# Properties predicted by machine learning for possibly hypothetical materials (not calculations)

Crystal; Symmetry; Functional; Highest shear-mode piezoelectric charge coefficient [pC/N]
Na2WSe4; I-42m; ML-r2SCAN+rVV10 and r2SCAN; 33.1
MnMg₄Se₄S; I4̄; ML-r2SCAN+rVV10 and HSE06; 10.3
GaYAcP₃; Pmn2₁; ML-r²SCAN; 9.7
Ta₃C₃Sb; P6̄m2; ML-r²SCAN; 6.4
MgYNaTeO₆; P2₁; ML-r²SCAN; 4.0
Cs₃La₃Sb₄; I4̄3d; ML-r²SCAN; 7.5
PdLi₃F₇; Cm; ML-r²SCAN; 5.7
ScLaN₃; P1; ML-r²SCAN; 19.9
LiSbAuO₅; P6̄2m; ML-r²SCAN; 8.3
Rb4CdV5Te15Cl; P4; ML-r²SCAN; 17.2
HgMg₃S₄; P4̄3m; ML-r2SCAN+rVV10 and r2SCAN; 12.6
Sb3MgO7; Pm; ML-r2SCAN+U and HSE06; 13.4
Lu₄Sr₃O₉; R3; ML-r²SCAN; 5.5
PtLaAsO₆; R32; ML-r²SCAN; 10.2
AlInAg₂Se₄; I4̄; ML-r2SCAN+rVV10 and r2SCAN; 20.2
CdAg₂GeS₄; I4̄2m; ML-r2SCAN+rVV10 and r2SCAN; 16.6
HoHS; P-6m2; ML-r²SCAN; 4.2
In₃AsO₄; P6₃; ML-r²SCAN; 10.0
KN₃H₈; C222₁; ML-r2SCAN+rVV10 and r2SCAN; 6.9
SrAu₂F₁₂ (strontium hexafluoroaurate); C2; ML-r2SCAN+rVV10 and r2SCAN; 23.7
Mo₂ErCaO₈; I4̄; ML-r2SCAN+U and HSE06; 14.5
InGa₃P₄; Pc; ML-r²SCAN; 1.44
ZrCu₄Se₄; I4̄2m; ML-r2SCAN+rVV10 and r2SCAN; 2.08
Be2GeP4; I-42d; ML-r²SCAN; 1.77
InCd₂SbN₄; P1; ML-r²SCAN; 10.3
Zr₂ZnSrN₄; P4mm; ML-r²SCAN; 12.6
MgCaH₄; Cmc2₁; ML-r²SCAN; 23.5
Zn₁₅Al₂Ge₇Te₂₈S₄; I4̄2m; ML-r2SCAN+rVV10 and r2SCAN; 2.26
Cu2Mg(AsO4)2; P1; ML-r2SCAN and HSE06; 12.7
Hf₄Au₃Na₅O₁₂; P6̄2m; ML-r²SCAN; 2.63
MoAg₂S₄; I4̄2m; ML-r2SCAN+rVV10 and r2SCAN; 6.3
TcIrSi3; Pna21; ML-r²SCAN; 8.4